{"formula": "NiOF", "sg": "Imma", "xc": "ML-r²SCAN+U", "splitting between the lowest CB and the next like-spin CB [eV]": 0.10}
{"formula": "Ce2Ge3O9", "sg": "P-1", "xc": "ML-r²SCAN+U", "splitting between the lowest CB and the next like-spin CB [eV]": 0.53}
{"formula": "Cd2H7CeO8S", "sg": "P-1", "xc": "ML-r²SCAN+rVV10", "splitting between the lowest CB and the next like-spin CB [eV]": 0.48}
{"formula": "Mg2CuUO6", "sg": "I4/m", "xc": "ML-DFT (r2SCAN)", "splitting between the lowest CB and the next like-spin CB [eV]": 0.10}
{"formula": "CaCr5Sb3S3O22", "sg": "P-1", "xc": "ML-r²SCAN+U", "splitting between the lowest CB and the next like-spin CB [eV]": 0.17}
{"formula": "Ce6Sn4S17", "sg": "P-1", "xc": "ML-DFT (r2SCAN)", "splitting between the lowest CB and the next like-spin CB [eV]": 0.01}
{"formula": "Ba3Ra2RuN4F2", "sg": "P21", "xc": "ML-DFT (r2SCAN)", "splitting between the lowest CB and the next like-spin CB [eV]": 0.04}
{"formula": "NaCoTaO4", "sg": "Pnma", "xc": "ML-r²SCAN+U", "splitting between the lowest CB and the next like-spin CB [eV]": 0.02}
{"formula": "Mg(VO)2(PO4)2", "sg": "P21/c", "xc": "ML-r²SCAN+U", "splitting between the lowest CB and the next like-spin CB [eV]": 0.00}
{"formula": "C6H4Cl2P2NiTe", "sg": "Pmma", "xc": "ML-r²SCAN+rVV10", "splitting between the lowest CB and the next like-spin CB [eV]": 0.02}
{"formula": "CdNiO2", "sg": "Fd-3m", "xc": "ML-r²SCAN+U", "splitting between the lowest CB and the next like-spin CB [eV]": 1.97}
{"formula": "MgMnOSe", "sg": "Cmc21", "xc": "ML-DFT (r2SCAN)", "splitting between the lowest CB and the next like-spin CB [eV]": 0.60}